Values estimated by a neural network (not first-principles results).

- orthorhombic CdSiN2 (Pna21, No. 33), tantalum substitutional on silicon: an ML model of the study of a defect (r2SCAN, against HSE06's band edges) (remark: further charges may be stable) defect's formation energy in mid-gap, under the growth that favours it 0.54 eV
- orthorhombic Zn3GeO4 (P212121, No. 19), lithium substitutional on zinc, at the defect's most favorable μ limit: ML-r2SCAN with HSE06 band edges (remark: further charges may be stable) formation energy with Fermi level in mid gap 0.48 eV
- Ba2LaNbO6 (P21/c), La on Ba's site, in the growth that favours it most: ML-r2SCAN with HSE06 band edges (remark: further charges may be stable) formation energy with Fermi level in mid gap -1.17 eV
- LiTaO2 (P63/mmc), interstitial Hf: an ML model of the study of a defect (r2SCAN+rVV10, against HSE06's band edges) (remark: further charges may be stable) defect's formation energy in mid-gap, under the growth that favours it 7.50 eV
- Ge (P63/mmc), Al on Ge's site, in the growth that favours it most: ML-r2SCAN with HSE06 band edges (remark: further charges may be stable) formation energy with Fermi level in mid gap -0.08 eV
- rhombohedral RhFe3YAs12 (R-3, No. 148), sodium interstitial: an ML model of the study of a defect (r2SCAN+rVV10, against HSE06's band edges) (remark: further charges may be stable) defect's formation energy in mid-gap, under the growth that favours it 2.13 eV
- orthorhombic Ba2Si (Pnma, No. 62), lanthanum substitutional on barium, at the defect's most favorable μ limit: ML-r2SCAN with HSE06 band edges (remark: further charges may be stable) formation energy with Fermi level in mid gap -0.23 eV
- hexagonal W3Te2Se4 (P-6m2, No. 187), nickel substitutional on tungsten, at the defect's most favorable μ limit: ML-r2SCAN+rVV10 with HSE06 band edges (remark: further charges may be stable) formation energy with Fermi level in mid gap 2.26 eV
- rhombohedral IrSc3O6 (R-3, No. 148), magnesium substitutional on scandium: an ML model of the study of a defect (r2SCAN, against HSE06's band edges, with one trapped carrier's self-interaction removed) (remark: further charges may be stable) defect's formation energy in mid-gap, under the growth that favours it -0.99 eV
- monoclinic SnO2 (C2/m, No. 12), native tin interstitial, at the defect's most favorable μ limit: ML-r2SCAN with HSE06 band edges (remark: further charges may be stable) formation energy with Fermi level in mid gap -1.06 eV
- Th2Se5 (Pbcn), F on Se's site, in the growth that favours it most: ML-r2SCAN with HSE06 band edges (remark: further charges may be stable) formation energy with Fermi level in mid gap 1.40 eV
- Sr3Sn2O7 (Cmc21), interstitial O, in the growth that favours it most: ML-r2SCAN with HSE06 band edges (remark: further charges may be stable) formation energy with Fermi level in mid gap 1.97 eV
- tetragonal Hf3SiO8 (I-42m, No. 121), hydrogen interstitial: an ML model of the study of a defect (r2SCAN, against HSE06's band edges) (remark: further charges may be stable) defect's formation energy in mid-gap, under the growth that favours it 1.43 eV
- LiSiB6 (Cmce), interstitial H: an ML model of the study of a defect (r2SCAN+rVV10, against HSE06's band edges) (remark: further charges may be stable) defect's formation energy in mid-gap, under the growth that favours it 1.44 eV
- orthorhombic In2GeSe4 (Pnma, No. 62), hydrogen interstitial, at the defect's most favorable μ limit: ML-r2SCAN with HSE06 band edges (remark: further charges may be stable) formation energy with Fermi level in mid gap 1.22 eV
- tetragonal MoCaO4 (I41/a, No. 88), molybdenum vacancy, at the defect's most favorable μ limit: ML-r2SCAN with HSE06 band edges (remark: further charges may be stable) formation energy with Fermi level in mid gap 5.59 eV
- tetragonal CdZn2MgTe4 (I-42m, No. 121), zinc on the cadmium site, at the defect's most favorable μ limit: ML-r2SCAN+rVV10 with HSE06 band edges (remark: further charges may be stable) formation energy with Fermi level in mid gap -0.01 eV
- monoclinic In2Cu2SeS3 (C2, No. 5), carbon substitutional on selenium, at the defect's most favorable μ limit: ML-r2SCAN with HSE06 band edges (remark: further charges may be stable) formation energy with Fermi level in mid gap 3.69 eV
- monoclinic Sb2S3 (C2/m, No. 12), selenium substitutional on antimony, at the defect's most favorable μ limit: ML-r2SCAN+rVV10 with HSE06 band edges (remark: further charges may be stable) formation energy with Fermi level in mid gap 0.92 eV
- orthorhombic Ga6Ca5O14 (Cmc21, No. 36), magnesium substitutional on gallium, at the defect's most favorable μ limit: ML-r2SCAN with HSE06 band edges (remark: further charges may be stable) formation energy with Fermi level in mid gap 0.82 eV
- rhombohedral MnS2 (R-3m, No. 166), hydrogen interstitial: an ML model of the study of a defect (r2SCAN+rVV10, against HSE06's band edges) (remark: further charges may be stable) defect's formation energy in mid-gap, under the growth that favours it 0.90 eV
- Zn3BeSe4 (P-43m), V on Zn's site: an ML model of the study of a defect (r2SCAN, against HSE06's band edges) (remark: further charges may be stable) defect's formation energy in mid-gap, under the growth that favours it 1.23 eV
- rhombohedral Cd2LaKTe2S2 (R-3m, No. 166), sulfur vacancy, at the defect's most favorable μ limit: ML-r2SCAN+rVV10 with HSE06 band edges (remark: further charges may be stable) formation energy with Fermi level in mid gap 1.62 eV
- cubic SnTe (P213, No. 198), fluorine interstitial: an ML model of the study of a defect (r2SCAN+rVV10, against HSE06's band edges) (remark: further charges may be stable) defect's formation energy in mid-gap, under the growth that favours it 0.67 eV